Surrogate-model predictions (not first-principles results)

Compound	Space group	Case	Method	Remark	Result
Ca2Bi2O5	P21/c	at 300 K	ML-r²SCAN	-	isotopically pure lattice thermal conductivity 1.88 W/(m K)
NdN (100) with a SnF$_{4}$ (001) overlayer	-	-	ML-r2SCAN+rVV10 with HSE06 band edges	4f levels left out	valence offset (film less substrate) -5.04 eV
InRuSc$_{4}$Zn$_{2}$	R$\bar{3}$m, no. 166	-	ML-r²SCAN	-	bulk modulus 94 GPa
amorphous SiO2/HfO2 with an oxide layer of 75% Y and 25% Pb	-	-	ML-r²SCAN	a learned potential made the glass; this method failed a lab check; the HfO2 is largely crystalline	threshold shift -0.564 V